Estimated by a model fitted to DFT

HfN(100) on an Y₂BiO₂(103) substrate by surrogate r2SCAN+rVV10 -> interfacial work of separation 1.62 J/m²
LaRu₂(111) on a PdGa(110) substrate by surrogate r2SCAN+rVV10 -> interfacial work of separation 3 J/m²